Calculated results with some random noise added

zinc-blende BAs, vacancy of As next to a vacancy of B
functional: approximate HSE06
remark: v_As–v_B(-2) can rearrange into a lower defect; v_As–v_B can rearrange into a lower defect
position of the -2/-3 level above the VBM: 1.53 eV

3C-SiC (F-43m), Al at a site normally held by Si immediately neighbouring the Si monovacancy
functional: approximate HSE06
remark: Al_Si–v_Si(0) can rearrange into a lower defect; Al_Si–v_Si can rearrange into a lower defect; Al_Si(0) may not be converged; v_Si can rearrange into a lower defect
binding energy with pair and constituents neutral: 0.19 eV

polar orthorhombic HfO2, Sc on Hf's site next to a vacancy of O
functional: approximate HSE06
0/-1 level relative to the VBM: 4.42 eV

monoclinic ZrO2, Sc at a site normally held by Zr adjacent to a single N atom replacing O
functional: approximate HSE06
remark: the host may rearrange around N_O–Sc_Zr(+3)
charge-conserving binding energy for N_O(+4) + Sc_Zr(-1) → N_O–Sc_Zr(+3): 0.99 eV

argutite (GeO2), first-neighbour pair formed by a vacancy on the O sublattice and Ga substituting for Ge
functional: approximate HSE06
binding energy (attraction positive) for Ga_Ge(-1) + v_O(0) → Ga_Ge–v_O(-1): 0.03 eV

HfZrO4 (Pc), nitrogen at an oxygen site paired with a missing oxygen atom, an ordered alloy
functional: approximate HSE06
remark: the host may rearrange around N_O–v_O(+7); N_O–v_O(+7) may not be converged; N_O–v_O(+5) may not be converged; a level of N_O–v_O may be missing
distance of the +7/+5 level below the conduction band: 4.69 eV

ZnTe, He atom at an interstitial site [0], zinc-blende
functional: approximate HSE06
migration energy (in all three dimensions): 0.34 eV

wurtzite GaN (P63mc), B on Ga's site next to Mn on Ga's site
functional: approximate HSE06
binding energy (positive if they attract) (between neutral defects): -0.14 eV

hexagonal La2O3, Ge_La substitutional defect and the Al_La substitutional defect side by side
functional: approximate HSE06
binding energy associated with Al_La(0) + Ge_La(-3) → Al_La–Ge_La(-3): 0.36 eV

bulk 2H-MoS2, one P atom in place of a host S atom paired with substitutional N on the S site at nearest-neighbour distance
functional: approximate HSE06
charge-conserving binding energy for N_S(0) + P_S(-1) + h⁺ → N_S–P_S(0): 0.47 eV

wurtzite AlN (P63mc), Zr on the Al site paired with Zr substituting for Al
functional: approximate HSE06
transition level above valence band (0/-1): 4.66 eV

sapphire (Al2O3), nearest-neighbor pair of a N_O substitution and gallium at an aluminum site
functional: approximate HSE06
thermodynamic +1/0 level above the valence band: 1.87 eV